Estimated by a model fitted to DFT

NiSi(001) [Pnma] deposited on Ca(111) [Fm-3m] was studied in estimated r2SCAN+rVV10, where its work of separation equals 2.43 J/m².